{"compound": "La8AlZnGa12Ge12", "space_group": "Im-3m", "method": "ML-r2SCAN meta-GGA", "elastic constant C44 [GPa]": 37.6}